Estimated by a model fitted to DFT

We ran ML-estimated r2SCAN+rVV10 on a tetragonal Zr$_5$Te$_4$ (100)/rhombohedral SnSb$_2$Te$_4$ (0001) stack (remark: this method failed a lab check: work of separation) and found that its work per unit area to separate the interface into two free surfaces is 0.38 J m⁻².
When Pm-3m LiTl(110) on Aea2 Si2CN4(100) is calculated with ML-estimated r2SCAN+rVV10 (remark: this method failed a lab check: work of separation), the work per unit area to separate the interface into two free surfaces is 1.29 J m⁻².
We ran ML-estimated r2SCAN+rVV10 on a cubic TiW (111) [bcc (111)]/tetragonal WSi$_2$ (001) stack and found that its work per unit area to separate the interface into two free surfaces is 4.72 J m⁻².
We ran ML-estimated r2SCAN+rVV10 on Pm-3m AuZn(111) on Cmcm CaAg(001) and found that its work per unit area to separate the interface into two free surfaces is 2.29 J m⁻².
When Tl (0001) on top of PtSi (210) is calculated with ML-estimated r2SCAN+rVV10 (remark: this method has passed no lab check, and failed one on pairs that react), the reversible work per unit area to separate the interface into two free surfaces is 1.33 J m⁻².
When a cubic Sc$_3$InN (110)/tetragonal AgGaSe$_2$ (101) stack is calculated with ML-estimated r2SCAN+rVV10 (remark: this method failed a lab check: work of separation), the work per unit area to separate the interface into two free surfaces is 2.08 J m⁻².
When a monoclinic CoGe (001)/cubic VH$_2$ (111) stack is calculated with ML-estimated r2SCAN+rVV10, the work per unit area to separate the interface into two free surfaces is 2.76 J m⁻².
We ran ML-estimated r2SCAN+rVV10 on P63/mmc Pt2B(0001) on Pnma GeSe(100) (remark: this method failed a lab check: work of separation) and found that its work per unit area to separate the interface into two free surfaces is 1.57 J m⁻².